# Approximate values from a learned model for known or invented materials

Sn3B12Se8 in Pm, (10-3)-oriented surface
functional: ML-r2SCAN
valence band maximum below the vacuum level: 4.99 eV

BaCuFeO3 in I4mm, (001)-oriented surface
functional: ML-r2SCAN+U
valence band maximum below the vacuum level: 3.13 eV

Rb2PtCl6 in Fm-3m, (110) surface
functional: ML-r2SCAN
valence band maximum below the vacuum level: 7.28 eV

RbPbB5O10 in P21/c, (010)-oriented surface
functional: ML-r2SCAN
valence band maximum below the vacuum level: 6.23 eV

CoO in Fm-3m, (100)-oriented surface
functional: ML-r2SCAN
valence band maximum below the vacuum level: 4.11 eV

GeTeO3 in Pnma, (001)-oriented surface
functional: ML-r2SCAN+U+rVV10
valence band maximum below the vacuum level: 5.72 eV

ordered Pr2Zr0.5Ti0.5NiO6 in P21, (10-2)-oriented surface
functional: ML-r2SCAN
remark: 4f levels left out
valence band maximum below the vacuum level: 5.12 eV

CdGa2S4 in C2/m, (110)-oriented surface
functional: ML-r2SCAN
valence band maximum below the vacuum level: 6.30 eV